Properties predicted by machine learning for possibly hypothetical materials (not first-principles results)

formula  symmetry  functional  predicted band gap [eV]
Bi2HfO4S  P2_1/c  ML-DFT-HSE06  2.02
CsLiIrF6  Pnma  ML-DFT-HSE06  2.20
MgAlTlS4  Pnma  ML-DFT-HSE06  2.09
Al15ScW8O48  P312  ML-DFT-HSE06  4.16